Estimates, from a fitted model

For each compound: ML-estimated static relative permittivity; ML-estimated heat of formation [eV per atom]; ML-estimated bulk modulus B [GPa]; ML-estimated melting point [K]; ML-estimated band gap [eV]
Ba6LaTa3B2O18 22.8 -3.29 105 2079 4.32